ML estimates

We ran ML-HSE06 hybrid DFT on calcium carbonate (Pnma) and found that its electronic permittivity is 2.63.